Surrogate-model predictions

According to ML-r2SCAN+rVV10, orthorhombic yttrium fluoride (010) with an orthorhombic Hf3AlN(010) overlayer (remark: this method failed a lab check: work of separation) has an ideal work of separation (W_sep) of 1.05 J/m2. At the ML-r2SCAN+rVV10 level, rhombohedral molybdenum disulfide (0001) with a L12 VRh3(111) overlayer (remark: this method failed a lab check: work of separation) shows an ideal work of separation (W_sep) of 1.77 J/m2. At the ML-r2SCAN+rVV10 level, Im-3m Nb(100) on I41/amd ZrSiO4(110) (remark: this method failed a lab check: work of separation) shows an ideal work of separation (W_sep) of 1.66 J/m2. At the ML-r2SCAN+rVV10 level, monoclinic Nb6C5(11-1) with a D019 trititanium aluminide (10-10) overlayer shows an ideal work of separation (W_sep) of 4.26 J/m2. According to ML-r2SCAN+rVV10, Pm-3m LaMg(110) on P-3m1 La2O3(0001) (remark: this method failed a lab check: work of separation) has an ideal work of separation (W_sep) of 1.08 J/m2. At the ML-r2SCAN+rVV10 level, hexagonal CaAgP(10-10) with an orthorhombic K2PtS2(011) overlayer shows an ideal work of separation (W_sep) of 0.65 J/m2. According to ML-r2SCAN+rVV10, Mg(0001) on TiO2(100) (rutile structure) (remark: this method failed a lab check: a work of adhesion's change between two substrates) has a separation work of 1.27 J/m2. According to ML-r2SCAN+rVV10, cubic scandium monoselenide (100) with a cubic LaRh2(111) overlayer has an ideal work of separation (W_sep) of 1.54 J/m2. According to ML-r2SCAN+rVV10, orthorhombic SrCaSi(101) with an orthorhombic SrSn(001) overlayer (remark: this method failed a lab check: work of separation) has an ideal work of separation (W_sep) of 1.49 J/m2. According to ML-r2SCAN+rVV10, Pm-3m YbIn(100) on Fm-3m K2S(111) (remark: this method failed a lab check: work of separation) has an ideal work of separation (W_sep) of 0.58 J/m2. At the ML-r2SCAN+rVV10 level, CaF2-type nickel disilicide (110) with a hexagonal rhenium(10-10) overlayer shows an ideal work of separation (W_sep) of 4.32 J/m2. According to ML-r2SCAN+rVV10, tetragonal silver aluminum sulfide (110) with a rhombohedral RbSmS2(10-11) overlayer has an ideal work of separation (W_sep) of 0.58 J/m2. At the ML-r2SCAN+rVV10 level, wolframite-type zinc tungstate (110) with a hexagonal molybdenum diselenide (0001) overlayer shows an ideal work of separation (W_sep) of 0.44 J/m2. At the ML-r2SCAN+rVV10 level, P6/mmm MgB2(0001) on Pm-3m NbIr3(111) shows an ideal work of separation (W_sep) of 5.7 J/m2. At the ML-r2SCAN+rVV10 level, hexagonal SrPd5(0001) with a trigonal Co2AlSi2(0001) overlayer shows an ideal work of separation (W_sep) of 4.23 J/m2. According to ML-r2SCAN+rVV10, CsCl-type HoRh(111) with a cementite-type Cr3C(001) overlayer has an ideal work of separation (W_sep) of 4.04 J/m2. At the ML-r2SCAN+rVV10 level, rhombohedral RbLaS2(0001) with an orthorhombic titanium monosilicide (001) overlayer (remark: this method failed a lab check: work of separation) shows an ideal work of separation (W_sep) of 0.3 J/m2. According to ML-r2SCAN+rVV10, orthorhombic Cs2Se3(010) with a fcc copper(100) overlayer (remark: this method failed a lab check: work of separation) has an ideal work of separation (W_sep) of 1.15 J/m2. According to ML-r2SCAN+rVV10, monoclinic bismuth vanadate (010) with a tetragonal Ba4As2O(001) overlayer has an ideal work of separation (W_sep) of 1.05 J/m2. According to ML-r2SCAN+rVV10, cubic beryllium selenide (110) with a hafnium oxide (011) (Pbca) overlayer has an ideal work of separation (W_sep) of 1.67 J/m2. At the ML-r2SCAN+rVV10 level, scheelite zirconium germanate (112) with a body-centered cubic niobium(100) overlayer (remark: this method failed a lab check: work of separation) shows an ideal work of separation (W_sep) of 3.34 J/m2. At the ML-r2SCAN+rVV10 level, CuAu-I-type platinum manganese (001) with a cubic NiMnSb(110) overlayer shows an ideal work of separation (W_sep) of 2.97 J/m2. According to ML-r2SCAN+rVV10, rhombohedral RbLaSe2(10-14) with a tetragonal lead chlorofluoride (001) overlayer has an ideal work of separation (W_sep) of 0.38 J/m2. According to ML-r2SCAN+rVV10, P-6m2 WC(11-20) on F-43m AlSb(111)B (remark: this method failed a lab check: work of separation) has an ideal work of separation (W_sep) of 2.04 J/m2. At the ML-r2SCAN+rVV10 level, rhombohedral KLaO2(0001) with an orthorhombic copper diselenide (010) overlayer (remark: this method failed a lab check: work of separation) shows an ideal work of separation (W_sep) of 0.3 J/m2. According to ML-r2SCAN+rVV10, cubic YZn(110) with a cubic thorium mononitride (100) overlayer has an ideal work of separation (W_sep) of 1.72 J/m2. At the ML-r2SCAN+rVV10 level, orthorhombic inverse perovskite Sr3SiO(010) with a face-centered cubic platinum(110) overlayer (remark: this method failed a lab check: work of separation) shows an ideal work of separation (W_sep) of 2.57 J/m2. At the ML-r2SCAN+rVV10 level, hexagonal carbon(0001) with a tetragonal Ir3Si(001) overlayer shows an ideal work of separation (W_sep) of 0.5 J/m2. According to ML-r2SCAN+rVV10, P42/mnm V8N(100) on Pna21 LiB3O5(100) (remark: this method failed a lab check: work of separation) has an ideal work of separation (W_sep) of 1.71 J/m2. According to ML-r2SCAN+rVV10, Mg(0001) on Ti-ended TiB2(0001) (aluminium diboride structure) (remark: this method has passed no lab check, and failed one on pairs that react) has a separation work of 2.74 J/m2. At the ML-r2SCAN+rVV10 level, A15 tungsten(110) with a cubic MgPd(110) overlayer shows an ideal work of separation (W_sep) of 3.44 J/m2. At the ML-r2SCAN+rVV10 level, trigonal SrZn2As2(0001) with a tetragonal diiron boride (001) overlayer (remark: this method failed a lab check: work of separation) shows an ideal work of separation (W_sep) of 2.2 J/m2.